Estimates for ideal, clean interfaces

| formula | theory | remark | result |
|---|---|---|---|
| YCu₅(101̄0) deposited on Sr₂Ge(001) | ML-r2SCAN+rVV10 | this method failed a lab check: work of separation | interface separation energy 1.6 J m⁻² |
| Sc₃InN(100) deposited on NbIr₃(100) | ML-r2SCAN+rVV10 | - | interface separation energy 4.6 J m⁻² |
| Zr(0001) bonded to PbWO₄(101) | ML-r2SCAN+rVV10 | this method failed a lab check: a work of adhesion's change between two substrates | work of interfacial separation per unit area 2 J m⁻² |
| PrCd(111) deposited on PtCoO₂(0001) | ML-r2SCAN+rVV10 | - | interface separation energy 4.7 J m⁻² |
| C2/m TaTe2(20-1) on I4/mcm Ni2B(211) | ML-r2SCAN+rVV10 | - | interface separation energy 1.2 J m⁻² |
| Cu₂GeSe₃(010) deposited on CuInS₂(110) | ML-r2SCAN+rVV10 | - | interface separation energy 1.2 J m⁻² |
| Zr₂Si(001) deposited on Nb₄N₅(100) | ML-r2SCAN+rVV10 | - | interface separation energy 3.7 J m⁻² |
| V₃Sb(110) deposited on YNi₂(110) | ML-r2SCAN+rVV10 | - | interface separation energy 4.4 J m⁻² |
| body-centered cubic W(110) deposited on ZrGe(110) | ML-r2SCAN+rVV10 | - | interface separation energy 3.8 J m⁻² |
| BaF₂(111) deposited on BiI₃(0001) | ML-r2SCAN+rVV10 | - | interface separation energy 0.3 J m⁻² |
| Im-3m Ta(110) on P63/mmc YSF(10-10) | ML-r2SCAN+rVV10 | this method failed a lab check: work of separation | interface separation energy 1.4 J m⁻² |
| Pnma TiSi(110) on Fm-3m Rb2TeCl6(110) | ML-r2SCAN+rVV10 | this method failed a lab check: work of separation | interface separation energy 1.1 J m⁻² |
| Zr₅Al₃C(101̄0) deposited on Ba₂CaWO₆(001) | ML-r2SCAN+rVV10 | this method failed a lab check: work of separation | interface separation energy 1.5 J m⁻² |
| Ru(0001) bonded to Ti-terminated Ti₂GaC(0001) | ML-r2SCAN+rVV10 | this method has passed no lab check, and failed one on pairs that react | work of interfacial separation per unit area 5.6 J m⁻² |
| Os(0001) on In2O3(11−20) (corundum structure) | ML-r2SCAN+rVV10 | this method failed a lab check: a work of adhesion's change between two substrates | work of interfacial separation per unit area 2 J m⁻² |
| R-3m Bi4Te3(10-14) on Fm-3m Na2S(111) | ML-r2SCAN+rVV10 | - | interface separation energy 0.3 J m⁻² |
| β-Co(100) deposited on BaMoO₃(100) | ML-r2SCAN+rVV10 | - | interface separation energy 2.8 J m⁻² |
| rock-salt NbN(100) deposited on MnPt(001) | ML-r2SCAN+rVV10 | - | interface separation energy 2.7 J m⁻² |
| Ta₃Al₂C(100) deposited on RuIn₃(001) | ML-r2SCAN+rVV10 | this method failed a lab check: work of separation | interface separation energy 3.2 J m⁻² |
| Cmc21 Ag2GeS3(110) on P63mc InN(0001)A | ML-r2SCAN+rVV10 | - | interface separation energy 1.6 J m⁻² |
| TmAu(100) deposited on W₂C(010) | ML-r2SCAN+rVV10 | - | interface separation energy 4 J m⁻² |
| Hf₃AlN(001) deposited on ScS(100) | ML-r2SCAN+rVV10 | - | interface separation energy 1.5 J m⁻² |
| TaNi₂(001) deposited on AuSn₄(010) | ML-r2SCAN+rVV10 | - | interface separation energy 2.6 J m⁻² |
| BeSiN₂(100) deposited on HfSiO₄(110) | ML-r2SCAN+rVV10 | - | interface separation energy 1.2 J m⁻² |